Estimates for ideal, clean interfaces

Task: estimate the ML-estimated r2SCAN+rVV10 result for the Zr-ended SrZrO<sub>3</sub> (010)/Cu<sub>3</sub>Au (111) interface (remark: this method failed a lab check: a work of adhesion's change between two substrates).
Answer: work of separation 1.1 J/m²

Q: What does ML-estimated r2SCAN+rVV10 give for Fm-3m ThGe(100) on P63/mmc Mg(10-10)?
A: The work of separation is 1.5 J/m².

Q: What does ML-estimated r2SCAN+rVV10 give for cubic Ge (110)/orthorhombic BaPdS<sub>2</sub> (010)?
A: The work of separation is 0.7 J/m².

Task: estimate the ML-estimated r2SCAN+rVV10 result for cubic LuS (100)/perovskite YCrO<sub>3</sub> (001) (remark: this method failed a lab check: work of separation).
Answer: work of separation 2.4 J/m²

Q: What does ML-estimated r2SCAN+rVV10 give for fcc Rh (100)/zinc-blende ZnTe (100) (remark: this method failed a lab check: work of separation)?
A: The work of separation is 2.6 J/m².

Task: estimate the ML-estimated r2SCAN+rVV10 result for the cubic K2SnCl6(110)/cubic Tl2PtCl6(110) interface.
Answer: work of separation 0.4 J/m²

Task: estimate the ML-estimated r2SCAN+rVV10 result for fcc Au (100)/hexagonal Co (0001).
Answer: work of separation 3.3 J/m²

Q: What does ML-estimated r2SCAN+rVV10 give for hexagonal Mg (0001)/kagome CoSn (20-21)?
A: The work of separation is 1.8 J/m².

Q: What does ML-estimated r2SCAN+rVV10 give for hexagonal Ru (10-10)/C15 ZrW<sub>2</sub> (100)?
A: The work of separation is 5.6 J/m².

Q: What does ML-estimated r2SCAN+rVV10 give for body-centered tetragonal In (001)/monoclinic Ag<sub>2</sub>SiS<sub>3</sub> (001) (remark: this method failed a lab check: work of separation)?
A: The work of separation is 0.6 J/m².

Task: estimate the ML-estimated r2SCAN+rVV10 result for cubic YPt<sub>3</sub> (100)/tetragonal AgLaOS (001) (remark: this method failed a lab check: work of separation).
Answer: work of separation 2.3 J/m²

Q: What does ML-estimated r2SCAN+rVV10 give for Cmc21 WP2(111) on P-3m1 Sm2O2S(0001) (remark: this method failed a lab check: work of separation)?
A: The work of separation is 1.3 J/m².

Task: estimate the ML-estimated r2SCAN+rVV10 result for the TaSi<sub>2</sub> (0001)/V (110) interface (remark: this method has passed no lab check, and failed one on pairs that react).
Answer: work of separation 5.5 J/m²

Task: estimate the ML-estimated r2SCAN+rVV10 result for orthorhombic PtGe<sub>2</sub> (110)/cubic Rb<sub>2</sub>Te (110) (remark: this method failed a lab check: work of separation).
Answer: work of separation 0.7 J/m²

Task: estimate the ML-estimated r2SCAN+rVV10 result for wurtzite CuI (0001)B/rhombohedral Bi<sub>2</sub>Te<sub>3</sub> (0001).
Answer: work of separation 0.2 J/m²

Q: What does ML-estimated r2SCAN+rVV10 give for trigonal Ti<sub>3</sub>O (10-10)/tetragonal SnO (001) (remark: this method failed a lab check: work of separation)?
A: The work of separation is 1.2 J/m².